formula	space group	functional	result
B2 Hf1 La1	Cmcm	ML-r²SCAN	Drude plasma energy ħΩ_p 3.53 eV
CaB2C2	P4/mbm	ML-r²SCAN	Drude plasma frequency calculated with r2SCAN 2.17 eV
Ca6 In1 Mg3	P21/m	ML-r²SCAN	Drude plasma energy ħΩ_p 2.24 eV
Cu2 Ir7 Pt1	P-1	ML-r²SCAN	Drude plasma energy ħΩ_p 4.26 eV
Ir4 La12 Np2 O3	P3m1	ML-r²SCAN	Drude plasma energy ħΩ_p 1.34 eV
As2 Ba1 Ni7	I4/mmm	ML-r²SCAN	Drude plasma energy ħΩ_p 3.27 eV
Ba1 Ni5 Si2 Sn10	P-4	ML-r²SCAN	Drude plasma energy ħΩ_p 3.28 eV
Hf4MgSc2Zn	Imm2	ML-r²SCAN	Drude plasma energy ħΩ_p 2.65 eV
Mn1 Pd2 Sn1	P63/mmc	ML-r²SCAN	Drude plasma energy ħΩ_p 5.99 eV
Sc4 Te3	I-43d	ML-r2SCAN+rVV10	Drude plasma energy ħΩ_p 1.55 eV
Mo1 Pd2	Immm	ML-r2SCAN, from the Fermi surface	mean intraband plasma frequency 6.00 eV
NiPd2B2C	I4/mmm	ML-r²SCAN	Drude plasma energy ħΩ_p 4.81 eV
Cu1 Ga2 Ni1 W1	I-4m2	ML-r²SCAN	Drude plasma energy ħΩ_p 4.43 eV
Au4Be3	R-3m	ML-r²SCAN	Drude plasma energy ħΩ_p 7.42 eV
Mg1 Pd14 Sn1	P4/mmm	ML-r²SCAN	Drude plasma energy ħΩ_p 4.18 eV
Au2 Ba5 Zn5	C2/m	ML-r²SCAN	Drude plasma energy ħΩ_p 2.75 eV
Al2 Ba1 Pt1	R3m	ML-r²SCAN	Drude plasma energy ħΩ_p 4.25 eV
Ag5 Ba2 Mg12	R-3m	ML-r²SCAN	Drude plasma energy ħΩ_p 3.49 eV
Co6 Ga2 Mg3 Pd1	C2/m	ML-r²SCAN	Drude plasma frequency calculated with r2SCAN 3.86 eV
Al3 Gd2 Mn1	R-3m	ML-r²SCAN	Drude plasma energy ħΩ_p 3.22 eV
MnGa15SnSb3	P4mm	ML-r²SCAN	Drude plasma energy ħΩ_p 4.48 eV
Bi1 In1 Pt6	P4/mmm	ML-r²SCAN	Drude plasma energy ħΩ_p 2.28 eV
La4ScAl	Cmmm	ML-r²SCAN	Drude plasma energy ħΩ_p 2.89 eV
Ca1 Pt5 Sb1	R-3	ML-r2SCAN, from the Fermi surface	mean intraband plasma frequency 2.99 eV